Estimates, from a fitted model

# ML-estimated heat of formation [eV/at.]; ML-estimated average atomic volume [Å³]; ML-estimated room-temperature thermal conductivity [W/(m K)]
LuCsO<sub>2</sub> | -3.0 17.7 2.19
CoCl | -0.71 18.7 3.85
Bi<sub>3</sub>S<sub>5</sub> (Pnma) | -0.30 25 0.98
ZrNd<sub>2</sub>O<sub>5</sub> | -3.8 14.8 2.78
Mo0.174Nb0.696B2 | -0.66 8.8 63
Mo<sub>2</sub>Li<sub>8</sub>O<sub>11</sub>Cl<sub>2</sub> | -2.1 13.0 2.34
Cs<sub>3</sub>H<sub>5</sub>Pd | -0.34 23 1.43
TlBrO<sub>3</sub> (P2<sub>1</sub>3) | -0.34 17.3 1.01
PbIn<sub>2</sub> (Fm-3m) | -0.02 28 25.5
Sn<sub>11.52</sub>Si<sub>0.48</sub>V | -0.05 26 12.5
La<sub>3</sub>O<sub>7</sub>Ta | -3.7 14.9 1.32
GdCoO3 | -2.6 10.5 5.6
Rh<sub>4</sub>Gd<sub>5</sub> | -0.70 22 11.8
InCsBr<sub>4</sub> | -1.4 39 0.482
MoCoCa<sub>2</sub>O<sub>6</sub> | -2.5 11.5 2.36
ZnH4O2F2 | -1.6 8.9 1.95
W<sub>3</sub>Sn | 0.18 16.5 31.5
Na6SiSe3O14 | -1.8 13.5 1.43
Tb2Pb2O7 | -2.3 13.7 1.64
Fe<sub>11</sub>Mg<sub>2</sub> | 0.04 12.9 27.3
Ge0.29Si0.71 (Fd-3m) | -0.05 21 61
Zn<sub>0.8</sub>Mn<sub>0.2</sub>O | -1.9 12.3 10.6
PSb<sub>2</sub> | -0.01 26 10.5
BiNa<sub>3</sub>Cl<sub>6</sub> (R-3) | -1.6 27 0.65
GeFe<sub>4</sub>Te<sub>7</sub> | -0.20 23 1.45
Ga<sub>3</sub>CrAl<sub>3</sub>As<sub>7</sub> | -0.43 22 4.31
Ba(CoO2)2 | -1.9 13.6 3.88
NaPr2Cl3O4 | -2.6 18.5 1.51
TeSe<sub>2</sub> | -0.03 28 1.59
NbAl<sub>1.21</sub>Cu<sub>0.79</sub> | -0.40 15.1 23.2
KI<sub>6</sub>ClO<sub>19</sub> | -0.41 16.0 0.97
P2Te3 | 0.04 27 1.65